Estimates, from a fitted model

For each compound: ML-estimated C44 [GPa]; ML-estimated enthalpy of formation ΔH_f [eV/atom]; ML-estimated Debye temperature θ_D [K]; ML-estimated thermal conductivity κ [W/(m K)]
Mg0.98Cd0.02O | 151 -3.08 900 24.1
ZrW2Se8 | 14.5 -0.55 170 1.35
Cs1.1Rb0.9 | 1.36 -0.06 46 23.4
MgNdHO3 | 64 -2.90 490 3.20
lead orthostannate | 31.0 -1.47 240 1.79
Pr0.47Bi1.53Ru2O6.94 | 70 -1.51 400 2.23
P2PbO7 | 37.0 -2.01 370 3.61
xenotime-type ErAsO4 | 66 -2.72 440 9.3
Hf0.3V2P0.7 | 119 -0.73 490 15.8
Tb0.08Ho0.92 | 26.2 -0.08 180 7.9
Eu0.97Sr0.03 | 15.6 -0.07 120 1.22
PbCa0.05Ta0.95S3 | 20.0 -0.93 210 0.94
Ni54Fe23Al23 | 120 -0.35 410 41.5
Re3P7 | 148 -0.47 560 17.6
hexagonal F2 [P63/mmc] | 1.35 -0.22 160 2.47
aluminum(I) bromide | 10.5 -0.88 210 2.38
Cr2NaRb3S8 | 7.6 -1.00 190 1.03
Mo2IrO6 | 91 -1.60 460 11.6
ZrCoCr | 57 -0.21 360 10.9
DySeF | 39.5 -3.13 280 3.73
FeK3F5 | 15.7 -2.85 320 1.74
Ni2LuSe2N | 41.9 -0.87 270 2.79
lead bromoiodide | 9.3 -0.77 100 0.491
LiBrO3 | 18.0 -0.74 320 1.43